Machine-learning estimates, not calculations

compound & theory & remark & result \\
\hline
Cmcm HfSi2(010) on I4/mcm Ta2B(101) & ML-r²SCAN+rVV10 & - & work of interfacial separation 4.75 J m⁻² \\
trinickel boride (010)/copper (110) & ML-r²SCAN+rVV10 & - & work of interfacial separation 4.13 J m⁻² \\
P4/mmm K2PdCl4(001) on I4/mmm CaO2(001) & ML-r²SCAN+rVV10 & - & work of interfacial separation 0.21 J m⁻² \\
P6/mmm ScB2(0001) on Fd-3m HfW2(111) & ML-r²SCAN+rVV10 & - & work of interfacial separation 8.57 J m⁻² \\
RbLuS$_{2}$ (10-11)/KSmS$_{2}$ (10-11) & ML-r²SCAN+rVV10 & - & work of interfacial separation 1.08 J m⁻² \\
Cmce Ga(100) on I4/mmm Sr2ZnN2(001) & ML-r²SCAN+rVV10 & this method failed a lab check: work of separation & work of interfacial separation 1.12 J m⁻² \\
Pnma Ni3B(010) on I4/mcm Mo5Si3(110) & ML-r²SCAN+rVV10 & - & work of interfacial separation 5.23 J m⁻² \\
nickel (111)/ε-GaSe (0001) & ML-r²SCAN+rVV10 & this method failed a lab check: work of separation & work of interfacial separation 0.93 J m⁻² \\
nickel oxide (100)/tin(IV) fluoride (001) & ML-r²SCAN+rVV10 & - & work of interfacial separation 0.95 J m⁻² \\
dimolybdenum boride (001)/Zr$_{5}$Te$_{4}$ (100) & ML-r²SCAN+rVV10 & - & work of interfacial separation 2.11 J m⁻² \\
CuAl (001)/NdPdBi (110) & ML-r²SCAN+rVV10 & this method failed a lab check: work of separation & work of interfacial separation 2.05 J m⁻² \\
tin (110)/Hf$_{5}$Si$_{3}$ (10-10) & ML-r²SCAN+rVV10 & - & work of interfacial separation 2.75 J m⁻² \\
C2/m Ni3Sn4(001) on R-3m PdCoO2(01-12) & ML-r²SCAN+rVV10 & - & work of interfacial separation 1.83 J m⁻² \\
aluminum (110)/barium zinc oxysulfide (011) & ML-r²SCAN+rVV10 & this method failed a lab check: work of separation & work of interfacial separation 0.96 J m⁻² \\
NbIr$_{3}$ (110)/CuAl (11-2) & ML-r²SCAN+rVV10 & - & work of interfacial separation 4.9 J m⁻² \\
Fm-3m Ir(110) on F-43m CuBr(100) & ML-r²SCAN+rVV10 & this method failed a lab check: work of separation & work of interfacial separation 1.91 J m⁻² \\
film of CuAu (101) on C-terminated antiperovskite-type Ti$_{3}$AlC (111) & ML-r²SCAN+rVV10 & this method has passed no lab check, and failed one on pairs that react & work of separation (WoS) 2.99 J m⁻² \\
Zr$_{3}$O (10-11)/trinickel silicide (110) & ML-r²SCAN+rVV10 & - & work of interfacial separation 4.41 J m⁻² \\
I41/amd Mo2N(001) on I-4 Ni3P(100) & ML-r²SCAN+rVV10 & - & work of interfacial separation 3.8 J m⁻² \\
diniobium carbide (201)/6H silicon carbide (10-10) & ML-r²SCAN+rVV10 & this method failed a lab check: work of separation & work of interfacial separation 4.46 J m⁻² \\
dinickel germanide (001)/zirconium (10-11) & ML-r²SCAN+rVV10 & - & work of interfacial separation 4.55 J m⁻² \\
tetragonal germanium dioxide (110)/titanium dioxide (100) [P4$_{2}$/mnm] & ML-r²SCAN+rVV10 & - & work of interfacial separation 0.5 J m⁻² \\
Pnma SrRuO3(010) on Cc Cu2SnS3(010) & ML-r²SCAN+rVV10 & this method failed a lab check: work of separation & work of interfacial separation 1.15 J m⁻² \\
ScPt (111)/nickel monoaluminide (110) & ML-r²SCAN+rVV10 & - & work of interfacial separation 3.01 J m⁻² \\
Pnnm FeAs2(010) on Pnma LaGaO3(100) & ML-r²SCAN+rVV10 & - & work of interfacial separation 0.56 J m⁻² \\
nickel ditelluride (0001)/sodium chloride (100) & ML-r²SCAN+rVV10 & this method failed a lab check: work of separation & work of interfacial separation 0.21 J m⁻² \\
niobium arsenide (103)/yttrium tetraboride (100) & ML-r²SCAN+rVV10 & - & work of interfacial separation 1.99 J m⁻² \\
Ta$_{2}$Te$_{3}$ (20-1)/Sr$_{2}$SnS$_{4}$ (100) & ML-r²SCAN+rVV10 & this method failed a lab check: work of separation & work of interfacial separation 0.34 J m⁻² \\
P-6m2 WC(10-10) on Pm-3m PrMg(100) & ML-r²SCAN+rVV10 & - & work of interfacial separation 3.87 J m⁻² \\
film of cobalt aluminide (110) on tantalum nitride (001) (rock salt type) & ML-r²SCAN+rVV10 & this method has passed no lab check, and failed one on pairs that react & work of separation (WoS) 3.14 J m⁻² \\
Fm-3m ThP(100) on Fm-3m Ir(110) & ML-r²SCAN+rVV10 & - & work of interfacial separation 3.85 J m⁻² \\
ZrRu (111)/titanium monoboride (101) & ML-r²SCAN+rVV10 & - & work of interfacial separation 4.93 J m⁻² \\